Q: What does ML-r²SCAN+rVV10 give for sodium bismuth indium bromide (Na$_{2}$BiInBr$_{6}$) (R3, No. 146)?
A: The hole mass is 1.07 m_e.

Q: What does ML-r²SCAN+rVV10 give for C$_{12}$Cl$_{20}$F$_{2}$GeSb$_{2}$O$_{2}$ (C2/c, No. 15)?
A: The hole mass is 9.1 m_e.

Q: What does ML-r²SCAN give for manganese thorium uranium nitride (MnThU$_{3}$N$_{8}$) (P2/m, No. 10)?
A: The hole mass is 2.41 m_e.

Task: estimate the ML-r²SCAN+U+rVV10 result for sodium thallium plutonium chloride (NaTlPuCl$_{6}$) (P31c, No. 159).
Answer: hole mass 2.81 m_e